Surrogate-model predictions

Calculations on SrSn(001) (Cmcm) on top of Nb2C(100) (Pnma) with estimated r²SCAN+rVV10 yield a work of separation of 2.1 J/m².

With estimated r²SCAN+rVV10, we obtain for Li3Sb(111) (Fm-3m) on top of CdTe(111)B (F-43m) a work of separation of 1 J/m².

Calculations on TiIr3(100) (Pm-3m) on top of NaBr(100) (Fm-3m) with estimated r²SCAN+rVV10 (remark: this method failed a lab check: work of separation) yield a work of separation of 0.5 J/m².

Calculations on TiAl3(101) (I4/mmm) on top of Zn(10-10) (P63/mmc) with estimated r²SCAN+rVV10 yield a work of separation of 2.7 J/m².

Calculations on Pnma P2O5(100) on Pm-3m TlBr(110) with estimated r²SCAN+rVV10 yield a work of separation of 0.2 J/m².

With estimated r²SCAN+rVV10, we obtain for Zr3AlN(010) (Cmcm) on top of In(101) (I4/mmm) a work of separation of 3 J/m².

With estimated r²SCAN+rVV10, we obtain for a film of Sr(111) on ZrN(110) (rock salt type) (remark: this method has passed no lab check, and failed one on pairs that react) a work of separation of 1.9 J/m².

Calculations on InTe(100) (Fm-3m) on top of Ba3Nb2O8(0001) (R-3m) with estimated r²SCAN+rVV10 (remark: this method failed a lab check: work of separation) yield a work of separation of 0.3 J/m².

With estimated r²SCAN+rVV10, we obtain for B13C2(01-12) (R-3m) on top of Ho(10-10) (P63/mmc) a work of separation of 4.2 J/m².

Calculations on Fm-3m YP(100) on P63/mmc Zr(0001) with estimated r²SCAN+rVV10 yield a work of separation of 2.4 J/m².

With estimated r²SCAN+rVV10, we obtain for NiS(11-20) (R3m) on top of MgO(100) (Fm-3m) (remark: this method failed a lab check: work of separation) a work of separation of 0.6 J/m².

Calculations on a film of Rh(111) on AlN(11−20) (wurtzite type) with estimated r²SCAN+rVV10 (remark: this method failed its lab check) yield a work of separation of 2.5 J/m².